{"compound": "Sc5ReSi12", "space_group": "#65", "system": "(100) surface plane", "method": "an ML model of the study of adsorption in HSE06+D4 (starting from r2SCAN's structures)", "ΔE_ads of S (HSE06-D4) [eV]": -2.61}
{"compound": "TiCoAl2", "space_group": "#15", "system": "(111) surface plane", "method": "an ML model of the study of adsorption in HSE06 (starting from r2SCAN's structures)", "Ead of S using HSE06 [eV]": -2.77}
{"compound": "Am2GeS", "space_group": "R-3m", "system": "(10-14) surface", "method": "ML-RPBE", "RPBE-calculated hydrogen adsorption energy ΔE_H* [eV]": -0.18}
{"compound": "PdHgPt", "space_group": "P213", "system": "(100) surface", "method": "ML-RPBE", "RPBE-calculated hydrogen adsorption energy ΔE_H* [eV]": -0.24}
{"compound": "In3C2O7", "space_group": "I4/mmm", "system": "(001) surface", "method": "an ML model of the study of adsorption in HSE06 (starting from r2SCAN's structures)", "Ead of H using HSE06 [eV]": 0.21}
{"compound": "Zn2GeO4", "space_group": "I-42d", "system": "(110) surface", "method": "an ML model of the study of adsorption in HSE06 (starting from r2SCAN's structures)", "Ead of O using HSE06 [eV]": 3.64}
{"compound": "Y5GaS4", "space_group": "R-3m", "system": "(10-14) surface", "method": "ML-r2SCAN", "energy of adsorption of CO (r²SCAN meta-GGA) [eV]": -1.25}
{"compound": "Cs5P2F", "space_group": "#140", "system": "(102) surface plane", "method": "ML-RPBE", "RPBE-calculated sulfur adsorption energy ΔE_S* [eV]": -1.75}
{"compound": "Sn3Te3O", "space_group": "#176", "system": "(30-31) surface plane", "method": "an ML model of the study of adsorption in HSE06 (starting from r2SCAN's structures)", "Ead of H using HSE06 [eV]": -0.05}
{"compound": "C22H19NOSe", "space_group": "#1", "system": "(100) surface plane", "method": "ML-RPBE", "RPBE-calculated nitrogen adsorption energy ΔE_N* [eV]": 1.90}
{"compound": "AgInSe2 (silver indium selenide)", "space_group": "#122", "system": "(110) surface plane", "method": "an ML model of the study of adsorption in HSE06 (starting from r2SCAN+rVV10's structures)", "Ead of C using HSE06 [eV]": 4.80}
{"compound": "In2Ga3As5", "space_group": "Pmn21", "system": "(010) surface", "method": "ML-RPBE", "RPBE-calculated oxygen adsorption energy ΔE_O* [eV]": 1.33}